Estimated by a model fitted to DFT

estimated r²SCAN+rVV10 gives Pm-3m ErMg(111) on Pnma SrCaSn(100) (remark: this method failed a lab check: work of separation) an interfacial work of separation of 1.39 J/m^2.

estimated r²SCAN+rVV10 gives LaSn<sub>3</sub> (110) [Pm-3m] on a CdF<sub>2</sub> (111) [Fm-3m] substrate (remark: this method failed a lab check: work of separation) an interfacial work of separation of 1.25 J/m^2.

estimated r²SCAN+rVV10 gives BaSrTi<sub>2</sub>O<sub>6</sub> (110) [I4mm] [perovskite (100)] on a SrZrO<sub>3</sub> (101) [Pnma] substrate an interfacial work of separation of 3.01 J/m^2.

estimated r²SCAN+rVV10 predicts that Fd-3m TiW(100) [bcc (100)] on Fm-3m TaC(100) has an interfacial work of separation of 5.14 J/m^2.

estimated r²SCAN+rVV10 predicts that Ti<sub>2</sub>O (0001) [P-3m1] on a TiTc (111) [Pm-3m] substrate has an interfacial work of separation of 5.21 J/m^2.

estimated r²SCAN+rVV10 predicts that the Cu<sub>3</sub>Au (111)/A-type sesquioxide-structured La<sub>2</sub>O<sub>3</sub> (0001) interface (remark: this method failed a lab check: a work of adhesion's change between two substrates) has an interfacial work of separation of 0.89 J/m^2.

estimated r²SCAN+rVV10 gives MoP (10-11) [P-6m2] on a Mo<sub>2</sub>N (100) [I4<sub>1</sub>/amd] substrate an interfacial work of separation of 3.64 J/m^2.

estimated r²SCAN+rVV10 gives the Ca (111)/YB-terminated aluminium diboride-structured YB<sub>2</sub> (11−21) interface (remark: this method has passed no lab check, and failed one on pairs that react) an interfacial work of separation of 1.93 J/m^2.

estimated r²SCAN+rVV10 gives TaSe<sub>3</sub> (10-1) [P2<sub>1</sub>/m] on an InN (0001)B [P6<sub>3</sub>mc] substrate (remark: this method failed a lab check: work of separation) an interfacial work of separation of 0.56 J/m^2.

estimated r²SCAN+rVV10 predicts that ZnS (111)A [F-43m] on a Sm<sub>2</sub>O<sub>2</sub>S (0001) [P-3m1] substrate has an interfacial work of separation of 0.81 J/m^2.

estimated r²SCAN+rVV10 gives MoB<sub>2</sub> (01-12) [R-3m] on a PtTe<sub>2</sub> (0001) [P-3m1] substrate an interfacial work of separation of 1.53 J/m^2.

estimated r²SCAN+rVV10 predicts that RbYS<sub>2</sub> (0001) [R-3m] on a Ga<sub>2</sub>Te<sub>5</sub> (100) [I4/m] substrate has an interfacial work of separation of 0.29 J/m^2.

estimated r²SCAN+rVV10 gives RuO<sub>2</sub> (100) [P4<sub>2</sub>/mnm] on a SnSe (010) [Cmcm] substrate (remark: this method failed a lab check: work of separation) an interfacial work of separation of 0.73 J/m^2.

estimated r²SCAN+rVV10 predicts that C2/c Nb2O5(100) on I4/mmm Sr4P2O(101) has an interfacial work of separation of 1.49 J/m^2.

estimated r²SCAN+rVV10 gives MgPd (111) [Pm-3m] on a NdGa<sub>2</sub> (0001) [P6/mmm] substrate an interfacial work of separation of 3.26 J/m^2.

estimated r²SCAN+rVV10 predicts that BaNbO<sub>3</sub> (100) [Pm-3m] on a PtSn<sub>2</sub> (111) [Fm-3m] substrate has an interfacial work of separation of 1.29 J/m^2.